compound & space group & system & theory & remark & result \\
\hline
Ca(111)/Sr-ended SrZrO$_3$(101) (orthorhombic perovskite structure) interface & - & - & ML-r2SCAN+rVV10 & this method failed a lab check & W$_{sep}$ 0.98 J/m^2 \\
glassy MgHfSiO$_x$ (Mg:Hf:Si = 64:28:8) & - & - & ML-r2SCAN+rVV10 & a learned potential made the glass & formation energy -3.22 eV/atom \\
W$_2$VTe$_2$S$_4$ & R3m, #160 & - & ML-PBEsol+U & without LO-TO splitting & top zone-centre optical mode 415 cm-1 \\
SnMgN$_2$ & I-42d, #122 & Li$_{\mathrm{Mg}}$ center & ML-HSE & further charges may be stable & E(0/1−) - E$_{VBM}$ 0.70 eV \\
Sn(100)/HfN(001) (rock salt structure) interface & - & - & ML-r2SCAN+rVV10 & this method failed a lab check & W$_{sep}$ 1.79 J/m^2 \\
PbZr$_{0.75}$Ti$_{0.25}$O$_3$/Y$_{0.5}$Bi$_{0.5}$ScO$_3$ interface, (001) orientation, at the in-plane lattice constant of PbZr$_{0.75}$Ti$_{0.25}$O$_3$ & - & - & an ML model of a dielectric-dependent hybrid with spin–orbit coupling & this method failed a lab check & ΔE$_v$ (PbZr$_{0.75}$Ti$_{0.25}$O$_3$ relative to Y$_{0.5}$Bi$_{0.5}$ScO$_3$) 0.05 eV \\
CuIr2O6 & P42/mnm & - & ML-HSE & - & estimated VBM–CBM gap 0.03 eV \\
Ge$_3$H$_6$N$_2$O$_4$ & P2$_1$/c, #14 & - & ML-r2SCAN+rVV10 & - & CBM effective mass 1.10 m₀ \\
InAsP (12.5% P)/Al$_{0.375}$Ga$_{0.625}$As$_{0.9375}$P$_{0.0625}$ interface, (110) orientation, at the in-plane lattice constant of In$_{0.018}$Ga$_{0.982}$As & - & - & ML-HSE06 with spin–orbit coupling & this method failed a lab check & ΔE$_v$ (InAs$_{0.875}$P$_{0.125}$ relative to Al$_{0.375}$Ga$_{0.625}$As$_{0.9375}$P$_{0.0625}$) 0.58 eV \\
RbKPtS2 & Imm2 & - & ML-r²SCAN & - & high-frequency dielectric constant ε$_∞$ (r2SCAN) 5.01 \\
FeBi$_2$O$_6$ & Fm-3m, #225 & V$_{\mathrm{O}}^{×}$ center, under oxygen-rich conditions & ML-r²SCAN & - & formation enthalpy -0.07 eV \\
O3PdNi2Sn3 & P-62m & (11-21) surface & ML-r²SCAN & - & specific surface energy 0.59 J/m^2 \\
NbK$_3$Se$_4$ & Pnma, #62 & Zr$_{\mathrm{Nb}}$ center, in the growth limit that most favours this defect & ML-r2SCAN+rVV10 with HSE06 band edges & further charges may be stable & defect formation energy E^f for a mid-gap Fermi level 0.23 eV \\
Sb2SiS5 & P1 & - & ML-HSE & - & estimated VBM–CBM gap 2.46 eV \\
In$_3$Al$_{12}$Ge$_6$N$_{23}$ & Pnma, #62 & - & ML-r²SCAN & - & shear elastic modulus 112 GPa \\
CuZn(110)/In$_2$O$_3$(11−20) (corundum structure) interface & - & - & ML-r2SCAN+rVV10 with HSE06 band edges & - & Schottky barrier Φ$_n$ -0.44 eV \\
AlFe$_2$Sr$_2$ & Fdd2, #43 & strontium vacancy hopping, path: the easiest & ML-r2SCAN on a learned potential's paths & - & migration barrier 0.41 eV \\
InPt$_2$Ba$_2$ & C2/c, #15 & - & ML-r²SCAN & - & estimated VBM–CBM gap 0.00 eV \\
film of AuGa on AlN(000-1) & - & - & ML-r²SCAN & - & interfacial energy γ 1.60 J/m^2 \\
melt-quenched amorphous Zr–Cu–Mo–B (41 at.% Zr, 35 at.% Cu, 9 at.% Mo and 15 at.% B) & - & - & ML-r²SCAN & a learned potential made the glass; the modulus is about 15% above a fully relaxed glass's & Young's modulus (Y) 99 GPa \\
AlInN$_2$ & P1, #1 & Al$_{\mathrm{i}}$ center & ML-DD-RSH-CAM & further charges may be stable & E(1+/0) - E$_{VBM}$ 2.84 eV \\
Ba$_6$AsSe$_2$I$_3$ & P4mm, #99 & - & ML-HSE & - & estimated VBM–CBM gap 0.00 eV \\
Ni(111) on ZnTiO3(10−14) (ilmenite structure) & - & - & ML-r2SCAN+rVV10 with HSE06 band edges & - & Schottky barrier Φ$_n$ 1.51 eV \\
In$_3$AsP$_2$ & Cc, #9 & C$_{\mathrm{P}}$ center & ML-HSE & further charges may be stable & E(0/1−) - E$_{VBM}$ 0.02 eV \\
R-3m Bi2Se3(0001) on Pnma SrHfO3(010) & - & - & ML-r2SCAN+rVV10 with HSE06 band edges & - & ΔE$_v$ (Bi$_2$Se$_3$ relative to SrHfO$_3$) 0.82 eV \\
Cr$_3$AlO$_9$ & C2/m, #12 & - & ML-HSE & - & estimated VBM–CBM gap 2.41 eV \\
V$_2$Tb & P6$_3$/mmc, #194 & (10-11) facet & ML-r²SCAN & - & specific surface energy 1.38 J/m^2 \\
Nb$_2$SiTe$_4$ & P2$_1$/c, #14 & O$_{\mathrm{Te}}$ center & ML-r2SCAN+rVV10 with HSE06 band edges & further charges may be stable & E(0/1−) - E$_{VBM}$ 0.28 eV \\
NaSbGeO4 & P63 & - & ML-r²SCAN & without LO-TO splitting & top zone-centre optical mode 871 cm-1 \\
Be$_2$CaAs$_2$ & P-3m1, #164 & - & ML-r²SCAN & without LO-TO splitting & top zone-centre optical mode 477 cm-1 \\
Ga$_2$Ca$_{15}$B$_3$H$_{15}$O$_{30}$ & Pnma, #62 & - & ML-r²SCAN & - & effective mass (holes) 11.4 m₀ \\
ScAg$_3$O$_3$ & P2$_1$/m, #11 & V$_{\mathrm{O}}^{×}$ center, under oxygen-rich conditions & ML-r²SCAN & - & formation enthalpy 2.40 eV \\